| Compound | Symmetry | Theory | Phonon-limited resistivity at 300 K [μΩ cm] |
|---|---|---|---|
| Fe1 Si2 Tb1 | Cmcm | ML-r²SCAN | 43.2 |
| C1 Hf8 N9 Th2 | C2/m | ML-r²SCAN | 22.7 |
| O4 Tb2 Ti3 | C2/m | ML-r²SCAN | 76 |
| Zr8O3Bi2 | R-3m | ML-r²SCAN | 116 |